Machine-learning estimates:

glassy hafnium aluminum titanium silicon oxide (Hf0.62Al0.16Ti0.12Si0.1O1.92) was studied in ML-r2SCAN+rVV10 (remark: a learned potential made the glass), where its density equals 7.31 g/cm³.
Within ML-r2SCAN+rVV10, glassy HfZrON (37.3 at.% Hf, 2 at.% Zr, 24.9 at.% O and 35.8 at.% N) (remark: a learned potential made the glass) is found to have a density of 9.98 g/cm³.
amorphous Si47Nb42Bi11 oxide was studied in ML-r2SCAN+rVV10 (remark: a learned potential made the glass), where its density equals 3.70 g/cm³.
Within ML-r2SCAN+rVV10, glassy tin zinc indium germanium oxide (Sn0.63Zn0.25In0.08Ge0.04O1.71) (remark: a learned potential made the glass) is found to have a density of 6.37 g/cm³.
Within ML-r2SCAN+rVV10, amorphous Sn54Mg34Si12 oxide (remark: a learned potential made the glass) is found to have a density of 5.21 g/cm³.
Within ML-r2SCAN+rVV10, glassy Te-Sb-Ti (31 at.% Sb and 13 at.% Ti, balance Te) (remark: a learned potential made the glass) is found to have a density of 5.64 g/cm³.
amorphous Ni32Co22P32Ti14 was studied in ML-r²SCAN (remark: a learned potential made the glass), where its density equals 6.78 g/cm³.
glassy MgYON (30.5 at.% Mg, 17.2 at.% Y, 44.5 at.% O and 7.8 at.% N) was studied in ML-r2SCAN+rVV10 (remark: a learned potential made the glass), where its density equals 3.91 g/cm³.
amorphous Zn86Si14 oxide was studied in ML-r2SCAN+rVV10 (remark: a learned potential made the glass), where its density equals 4.98 g/cm³.
amorphous Au95Si5 oxide was studied in ML-r2SCAN+rVV10 (remark: a learned potential made the glass), where its density equals 8.60 g/cm³.
Within ML-r2SCAN+rVV10, amorphous Ge24Te56Se20 (remark: a learned potential made the glass) is found to have a density of 5.10 g/cm³.
amorphous Lu68Mg32 oxide was studied in ML-r2SCAN+rVV10 (remark: a learned potential made the glass), where its density equals 7.81 g/cm³.
amorphous W54La46 oxide was studied in ML-r2SCAN+rVV10 (remark: a learned potential made the glass), where its density equals 6.30 g/cm³.
amorphous Si76Co15Ba9 oxynitride with 13% N was studied in ML-r2SCAN+rVV10 (remark: a learned potential made the glass), where its density equals 3.02 g/cm³.
glassy Ge-As-Te (36 at.% As and 21 at.% Te, balance Ge) was studied in ML-r2SCAN+rVV10 (remark: a learned potential made the glass), where its density equals 5.24 g/cm³.
Within ML-r2SCAN+rVV10, amorphous Zr81Al13Hf6 oxide (remark: a learned potential made the glass) is found to have a density of 5.54 g/cm³.
amorphous Si80Al20 oxynitride with 50% N was studied in ML-r2SCAN+rVV10 (remark: a learned potential made the glass), where its density equals 2.84 g/cm³.
amorphous Hf68Ta26Si6 oxide was studied in ML-r2SCAN+rVV10 (remark: a learned potential made the glass), where its density equals 8.60 g/cm³.
Within ML-r2SCAN+rVV10, glassy silicon boron germanium oxide (Si0.45B0.42Ge0.13O1.79) (remark: a learned potential made the glass) is found to have a density of 2.28 g/cm³.
amorphous B74Pd26 was studied in ML-r²SCAN (remark: a learned potential made the glass), where its density equals 6.65 g/cm³.
Within ML-r2SCAN+rVV10, glassy hafnium niobium yttrium oxide (Hf0.56Nb0.34Y0.1O2.12) (remark: a learned potential made the glass) is found to have a density of 7.26 g/cm³.
glassy boron aluminum magnesium oxide (B0.68Al0.16Mg0.16O1.42) was studied in ML-r2SCAN+rVV10 (remark: a learned potential made the glass), where its density equals 2.25 g/cm³.
Within ML-r2SCAN+rVV10, glassy SiAlCaON (26.3 at.% Si, 7.3 at.% Al, 6.9 at.% Ca, 38.1 at.% O and 21.5 at.% N) (remark: a learned potential made the glass) is found to have a density of 2.81 g/cm³.
Within ML-r2SCAN+rVV10, glassy Te-As-Ta (14 at.% As and 11 at.% Ta, balance Te) (remark: a learned potential made the glass) is found to have a density of 5.83 g/cm³.
glassy tantalum silicon zinc hafnium oxide (Ta0.7Si0.17Zn0.07Hf0.06O2.28) was studied in ML-r2SCAN+rVV10 (remark: a learned potential made the glass), where its density equals 6.69 g/cm³.
glassy SiCaON (35.3 at.% Si, 2.3 at.% Ca, 41.9 at.% O and 20.6 at.% N) was studied in ML-r2SCAN+rVV10 (remark: a learned potential made the glass), where its density equals 2.59 g/cm³.
amorphous Co65Zr35 oxide was studied in ML-r2SCAN+rVV10 (remark: a learned potential made the glass), where its density equals 5.59 g/cm³.
glassy BAlON (33.8 at.% B, 9 at.% Al, 43.5 at.% O and 13.7 at.% N) was studied in ML-r2SCAN+rVV10 (remark: a learned potential made the glass), where its density equals 2.14 g/cm³.
Within ML-r2SCAN+rVV10, glassy S-Sr-Ag (37 at.% Sr and 9 at.% Ag, balance S) (remark: a learned potential made the glass) is found to have a density of 4.28 g/cm³.
Within ML-r2SCAN+rVV10, amorphous Bi85Mo12In3 oxide (remark: a learned potential made the glass) is found to have a density of 8.06 g/cm³.
glassy SiHfON (30.1 at.% Si, 10.6 at.% Hf, 14.8 at.% O and 44.4 at.% N) was studied in ML-r2SCAN+rVV10 (remark: a learned potential made the glass), where its density equals 4.94 g/cm³.
Within ML-r2SCAN+rVV10, glassy Ge-Te-As (30 at.% Te and 14 at.% As, balance Ge) (remark: a learned potential made the glass) is found to have a density of 5.38 g/cm³.